{"formula": "ordered ReBr0.5Cl3.5", "sg": "#14", "xc": "ML-HSE06 hybrid DFT", "predicted VBM–CBM gap [eV]": 2.30}
{"formula": "Sc9Sn3Te5", "sg": "#165", "xc": "ML-HSE06 hybrid DFT", "predicted VBM–CBM gap [eV]": 0.00}
{"formula": "CdZnBe3S5", "sg": "#13", "xc": "ML-HSE06 hybrid DFT", "predicted VBM–CBM gap [eV]": 3.91}
{"formula": "TiSn2O6", "sg": "#65", "xc": "ML-HSE06 hybrid DFT", "predicted VBM–CBM gap [eV]": 3.42}
{"formula": "Pb3Be2(HPO4)2(PO4)2·4H2O", "sg": "P21/c", "xc": "ML-HSE06 hybrid DFT", "predicted VBM–CBM gap [eV]": 5.88}
{"formula": "Ti4TeHS2", "sg": "#121", "xc": "ML-GW (G₀W₀@r²SCAN)", "predicted VBM–CBM gap [eV]": 0.43}
{"formula": "CaIn2Se2F4", "sg": "#139", "xc": "ML-HSE06 hybrid DFT", "predicted VBM–CBM gap [eV]": 2.10}
{"formula": "Li18Cd11Sn9AsHS39", "sg": "#1", "xc": "ML-DD-r²SCANH with spin-orbit coupling", "predicted VBM–CBM gap [eV]": 3.23}
{"formula": "CdInPTe", "sg": "#11", "xc": "ML-HSEsol", "predicted VBM–CBM gap [eV]": 1.12}
{"formula": "BaTiNiP2", "sg": "I-4m2", "xc": "ML-HSE06 hybrid DFT", "predicted VBM–CBM gap [eV]": 0.07}
{"formula": "NdWN3", "sg": "#15", "xc": "ML-HSE06 hybrid DFT", "remark": "4f levels left out", "predicted VBM–CBM gap [eV]": 3.29}
{"formula": "SmHo2Tl3O6", "sg": "#166", "xc": "ML-HSE06 hybrid DFT", "remark": "4f levels left out", "predicted VBM–CBM gap [eV]": 2.52}